ML-r²SCAN+rVV10 gives Tl2ScInI6 (R3) a formation energy from the elements of -0.89 eV atom⁻¹.
ML-HSE06 gives non-crystalline Sr0.64Si0.2Y0.16O1.28 (remark: a learned potential made the glass) an estimated bandgap with tail states of 4.50 eV.